Approximate values: calculated results with some random noise added.

With approximate HSE06, the metastable (+3/+2) thermodynamic transition level below the conduction band edge for S on O's site next to Zn on Ga's site in beta-Ga2O3 (C2/m) is 1.83 eV.
The entry for the complex formed by a Si vacancy defect and a F atom occupying an O lattice site in zirconium silicate (ZrSiO4) (No. 141) (remark: F_O–v_Si can rearrange into a lower defect) records the approximate HSE06 metastable (-2/-3) thermodynamic transition level below the conduction band edge as 3.27 eV.
This section concerns the complex formed by Si on the C site and an O atom occupying a C lattice site in 4H-silicon carbide (No. 186), whose metastable (+2/+1) thermodynamic transition level below the conduction band edge in approximate HSE06 is 1.4 eV.
For the metastable (-1/-2) thermodynamic transition level below the conduction band edge of the complex formed by a Si vacancy defect and an O vacancy defect in hafnon (hafnium silicate) (remark: v_O–v_Si can rearrange into a lower defect), approximate HSE06 yields about 4.24 eV.
We consider the H interstitial in fluorite calcium fluoride, for which the approximate HSE06 metastable (+1/0) thermodynamic transition level below the conduction band edge is about 2.83 eV.
We consider the complex formed by a Mg vacancy defect and a Ga atom occupying a Mg lattice site in magnesium oxide (MgO) (No. 225), for which the approximate HSE06 metastable (-2/-3) thermodynamic transition level below the conduction band edge is about -0.3 eV.
Evaluating the metastable (+2/+1) thermodynamic transition level below the conduction band edge for Ge on Y's site next to N on O's site in cubic Y2O3 (Ia-3) with approximate HSE06 gives about 3.78 eV.
When interstitial H next to interstitial H in beta-Si3N4 (P63/m) is treated with approximate HSE06, the metastable (-1/-2) thermodynamic transition level below the conduction band edge is about 1.1 eV.
Evaluating the metastable (+5/+4) thermodynamic transition level below the conduction band edge for the complex formed by a N atom occupying an O lattice site and a Mg atom occupying a Zr lattice site in monoclinic zirconium dioxide (No. 14) (remark: Mg_Zr–N_O(+5) has rearranged away from the named sites; Mg_Zr–N_O(+5) may not be converged) with approximate HSE06 gives about 2.98 eV.
The metastable (-3/-4) thermodynamic transition level below the conduction band edge for Ge on Y's site next to interstitial H in cubic Y2O3 (Ia-3) (remark: some electrons of Ge_Y–H_i(-4) may be the host's own), according to approximate HSE06, is about 0.21 eV.
For the metastable (+2/+1) thermodynamic transition level below the conduction band edge for the complex formed by a Sc vacancy defect and an O vacancy defect in bixbyite scandia (remark: the host may rearrange around v_O–v_Sc(+2)), the approximate HSE06 value is about 4.5 eV.
Note on the complex formed by the H interstitial and a Ti vacancy defect in rutile titanium dioxide (No. 136) (remark: sensitive to the host's soft mode): metastable (-1/-2) thermodynamic transition level below the conduction band edge with approximate HSE06 is 1.3 eV.
According to approximate HSE06, the metastable (-1/-2) thermodynamic transition level below the conduction band edge for Ti on Hf's site next to interstitial O in monoclinic HfO2 (P21/c) equals 3.34 eV.
Approximate HSE06 | interstitial H next to interstitial O in HfZrO4 (Pc, an ordered alloy) | metastable (+1/0) thermodynamic transition level below the conduction band edge | about 3.21 eV
